{"compound": "Pd3Cu2Ag2", "space_group": "C2/m", "method": "ML-r²SCAN", "vF,rms [×10⁵ m/s]": 7.00}
{"compound": "LaScAgZn", "space_group": "F-43m", "method": "ML-r²SCAN", "vF,rms [×10⁵ m/s]": 4.16}
{"compound": "La4ZnSi2", "space_group": "R-3m", "method": "ML-r²SCAN", "vF,rms [×10⁵ m/s]": 2.69}
{"compound": "CaAgZnSn2", "space_group": "I-4m2", "method": "ML-r²SCAN", "vF,rms [×10⁵ m/s]": 9.7}
{"compound": "Al3Fe17CuNi13", "space_group": "C2", "method": "ML-r²SCAN", "vF,rms [×10⁵ m/s]": 3.74}
{"compound": "ScHf2Ga9", "space_group": "I4/mmm", "method": "ML-r²SCAN", "vF,rms [×10⁵ m/s]": 8.2}
{"compound": "Y4CuZn3", "space_group": "P4/mmm", "method": "ML-r²SCAN", "vF,rms [×10⁵ m/s]": 3.88}
{"compound": "CaLaNi4In2", "space_group": "I-43m", "method": "ML-r²SCAN", "vF,rms [×10⁵ m/s]": 3.56}
{"compound": "Ta4Nb5Rh2", "space_group": "C2/m", "method": "ML-r²SCAN", "vF,rms [×10⁵ m/s]": 4.22}
{"compound": "VNb14Rh", "space_group": "P4/mmm", "method": "ML-r²SCAN", "vF,rms [×10⁵ m/s]": 4.97}
{"compound": "La6PdAu", "space_group": "I4/mmm", "method": "ML-r²SCAN", "vF,rms [×10⁵ m/s]": 3.31}
{"compound": "AuSi2Se2", "space_group": "C2/m", "method": "ML-r2SCAN+rVV10", "vF,rms [×10⁵ m/s]": 5.41}
{"compound": "Zn2FeCo2Sn6Rh8", "space_group": "Pmmm", "method": "ML-r²SCAN", "vF,rms [×10⁵ m/s]": 4.33}
{"compound": "In18Co16Ir5Se6", "space_group": "I4/mmm", "method": "ML-r²SCAN", "vF,rms [×10⁵ m/s]": 2.84}
{"compound": "Zr2ZnBi4", "space_group": "P-4m2", "method": "ML-r2SCAN+rVV10", "vF,rms [×10⁵ m/s]": 5.91}
{"compound": "InSn7Ge8Pt8", "space_group": "Cm", "method": "ML-r²SCAN", "vF,rms [×10⁵ m/s]": 6.47}
{"compound": "CsRhUSe3", "space_group": "Cmcm", "method": "ML-r2SCAN+rVV10", "vF,rms [×10⁵ m/s]": 2.45}
{"compound": "SrZn4Ga4Pt", "space_group": "Cm", "method": "ML-r²SCAN", "vF,rms [×10⁵ m/s]": 7.72}
{"compound": "SnY3S4", "space_group": "Pmmm", "method": "ML-r²SCAN", "vF,rms [×10⁵ m/s]": 7.46}
{"compound": "ThNb2Al20", "space_group": "Fd-3m", "method": "ML-r²SCAN", "vF,rms [×10⁵ m/s]": 3.84}
{"compound": "ordered BaPd2Ge0.5Si1.5", "space_group": "P-4m2", "method": "ML-r²SCAN", "vF,rms [×10⁵ m/s]": 5.34}
{"compound": "HfMn9Si2C2", "space_group": "P42/m", "method": "ML-r²SCAN", "vF,rms [×10⁵ m/s]": 1.71}
{"compound": "NbMnGd4", "space_group": "F-43m", "method": "ML-r²SCAN", "vF,rms [×10⁵ m/s]": 1.81}
{"compound": "V2CoPd6", "space_group": "Fmmm", "method": "ML-r²SCAN", "vF,rms [×10⁵ m/s]": 3.08}